Surrogate-model predictions

Task: estimate the ML-estimated r2SCAN+rVV10 result for P63/mmc V2GaC(0001) on Fm-3m YB12(111).
Answer: ideal work of separation (W_sep) 7.67 J/m^2

Task: estimate the ML-estimated r2SCAN+rVV10 result for a TiAl3(112)/Pd3B(001) junction.
Answer: ideal work of separation (W_sep) 3.62 J/m^2

Q: What does ML-estimated r2SCAN+rVV10 give for an Al(110)/BeTe(111)A junction (remark: this method failed a lab check: work of separation)?
A: The ideal work of separation (W_sep) is 0.73 J/m^2.

Q: What does ML-estimated r2SCAN+rVV10 give for Fd-3m YPt2(100) on F-43m LuNiSb(100) (remark: this method failed a lab check: work of separation)?
A: The ideal work of separation (W_sep) is 2.5 J/m^2.